## B4CoLi (No. 65)
ML-r2SCAN results
ΔHf: -0.17 eV per atom

## In2Te8Zn5 (No. 119)
ML-r2SCAN results
optical permittivity ε_opt: 8.3

## Y3PbC (Pm-3m)
ML-r2SCAN results
estimated band gap: 0.00 eV

## Rb3LuSi3O9 (Pmn21)
ML-r2SCAN results
estimated band gap: 4.74 eV

## Pd8Ti (No. 139), (103) face
ML-r2SCAN results
work function Φ: 4.69 eV

## amorphous Hf67Al16Zr11La6 oxide
ML-r2SCAN+rVV10 results
remark: a learned potential made the glass
density ρ: 8.05 g/cm^3

## Au3NbTe4 (No. 215)
ML-r2SCAN+rVV10 results
effective mass (holes): 0.43 m₀

## Bi3Se32Sn21 (No. 35)
ML-r2SCAN results
compression modulus: 30.7 GPa